Estimated by a model fitted to DFT

We ran ML-estimated DFT-HSE06 on C on O's site next to Ga on Al's site in θ-Al2O3 (space group C2/m) and found that its E_b (neutral pair from neutral constituents, isolated defects minus complex) is 0.15 eV.
When O on Ga's site next to Ti on Ga's site in β-Ga2O3 (space group C2/m) is calculated with surrogate DFT-HSE06, the E_b (O_Ga²⁻ + Ti_Ga⁰ -> (O_Ga-Ti_Ga)²⁻, isolated defects minus complex) is 1.1 eV.
We ran ML-estimated DFT-HSE06 on the B_In-Zn_In associate in bixbyite In2O3 and found that its E_b (neutral pair from neutral constituents, isolated defects minus complex) is 0.54 eV.
We ran ML-estimated DFT-HSE06 on Re on Ga's site next to Zn on Ga's site in wurtzite GaN (space group P63mc) and found that its E_b (Fermi level at the conduction band minimum, isolated defects minus complex) is -0.01 eV.
When the Lu_Hf-N_O associate in monoclinic HfO2 is calculated with ML-predicted DFT-HSE06, the E_b (Lu_Hf⁻ + N_O⁵⁺ -> (Lu_Hf-N_O)⁴⁺, isolated defects minus complex) is 1.4 eV.
When interstitial Ni next to interstitial Si in diamond cubic Si (space group Fd-3m) is calculated with estimated DFT-HSE06, the E_b (Ni_i⁰ + Si_i²⁺ -> (Ni_i-Si_i)²⁺, isolated defects minus complex) is 0.45 eV.
When the v_Si-K_i associate in alpha-quartz SiO2 is calculated with surrogate DFT-HSE06, the E_b (v_Si⁻ + K_i⁺ -> (v_Si-K_i)⁰, isolated defects minus complex) is 3.41 eV.
We ran ML-estimated DFT-HSE06 on the Hf_Al-Sb_Al associate in wurtzite AlN (space group P6_3mc) and found that its E_b (Hf_Al⁰ + Sb_Al⁻ -> (Hf_Al-Sb_Al)⁻, isolated defects minus complex) is 1.58 eV.
When the Sc_In-Sn_In associate in InGaZnO4 (space group P2/m) (ordered alloy structure) is calculated with estimated DFT-HSE06, the E_b (neutral pair from neutral constituents, isolated defects minus complex) is 0.02 eV.
When the Be_C-Na_i associate in C (space group Fd-3m) is calculated with ML-estimated DFT-HSE06, the E_b (Be_C⁻ + Na_i⁺ -> (Be_C-Na_i)⁰, isolated defects minus complex) is 2.31 eV.
We ran ML-estimated DFT-HSE06 on the v_C-Cl_i associate in beta-SiC and found that its E_b (Fermi level in the middle of the gap, isolated defects minus complex) is 1.78 eV.
We ran ML-DFT-HSE06 on the Sn_La-Be_i associate in rhombohedral perovskite LaAlO3 and found that its E_b (Sn_La⁻ + Be_i⁰ -> (Sn_La-Be_i)⁻, isolated defects minus complex) is 1.15 eV.
When Mn on Ge's site next to P on Ge's site in alpha-quartz GeO2 (space group P3121) is calculated with ML-estimated DFT-HSE06, the E_b (Mn_Ge⁰ + P_Ge⁺ -> (Mn_Ge-P_Ge)⁺, isolated defects minus complex) is 0.37 eV.
When the Se_P-Ni_i associate in ZB InP is calculated with ML-estimated DFT-HSE06, the E_b (Se_P⁺ + Ni_i⁰ -> (Se_P-Ni_i)⁺, isolated defects minus complex) is 0.01 eV.
We ran ML-DFT-HSE06 on La on B's site next to interstitial C in BN (space group F-43m) and found that its E_b (neutral pair from neutral constituents, isolated defects minus complex) is 1.22 eV.
When the Re_Si-Sn_Si associate in beta-Si3N4 is calculated with ML-estimated DFT-HSE06, the E_b (Re_Si⁰ + Sn_Si²⁻ -> (Re_Si-Sn_Si)²⁻, isolated defects minus complex) is 0.65 eV.